Estimated by a model fitted to DFT

surrogate HSE06 hybrid DFT predicts that a defect pair of a Sr-on-Hf substitution and an As-on-Hf substitution in ferroelectric orthorhombic hafnium dioxide has an E_b for Fermi energy at mid-gap (isolated defects minus complex) of 0.94 eV.
ML-predicted HSE06 hybrid DFT gives a defect pair of a Mo-on-C substitution and a Mg-on-Si substitution in 4H-silicon carbide (remark: shallow levels aren't counted) a charge-state transition level (0/-1) referenced to the VBM of 2.51 eV.
estimated HSE06 hybrid DFT gives a defect pair of a Re-on-Ga substitution and an O-on-N substitution in wurtzite gallium(III) nitride in P63mc (remark: shallow levels aren't counted) a charge-state transition level (+4/+3) referenced to the VBM of 0.12 eV.
estimated HSE06 hybrid DFT predicts that a defect pair of the N self-interstitial and a Ta-on-Al substitution in wurtzite aluminum nitride (remark: shallow levels aren't counted) has a charge-state transition level (-2/-3) referenced to the VBM of 5.6 eV.